Estimated by a model fitted to DFT

Within estimated hybrid DFT (HSE06), Cd on Hf's site next to Sr on Hf's site in HfO2 (space group Pca21) (remark: shallow levels aren't counted) is found to have an ε(−4/−2) − E_v of 1.89 eV. Within ML-predicted hybrid DFT (HSE06), a H(C)-K(C) pair in 3C-SiC (remark: shallow levels aren't counted) is found to have an ε(+1/+2) − E_v of 0.87 eV. Within estimated hybrid DFT (HSE06), a Sn(Si)-Fe(i) pair in Si-I (remark: shallow levels aren't counted) is found to have an ε(0/+1) − E_v of 0.79 eV. Within ML-estimated hybrid DFT (HSE06), N on Se's site next to Te on Se's site in zinc-blende ZnSe (space group F-43m) (remark: shallow levels aren't counted) is found to have an ε(−1/+1) − E_v of 0.48 eV. Within estimated hybrid DFT (HSE06), Mo on Ga's site next to Sc on Ga's site in β-Ga2O3 (space group C2/m) (remark: shallow levels aren't counted) is found to have an ε(+1/+2) − E_v of 2.04 eV. Within surrogate hybrid DFT (HSE06), As on N's site next to Be on Al's site in wurtzite AlN (space group P63mc) (remark: shallow levels aren't counted) is found to have an ε(+1/+2) − E_v of 0.98 eV. Within ML-estimated hybrid DFT (HSE06), a Ga(As)-Mg(Ga) pair in cubic GaAs (remark: shallow levels aren't counted) is found to have an ε(−2/−1) − E_v of 1.11 eV. Within estimated hybrid DFT (HSE06), a Fe(Zr)-Cu(i) pair in monoclinic ZrO2 (remark: shallow levels aren't counted) is found to have an ε(+1/+2) − E_v of 0.82 eV.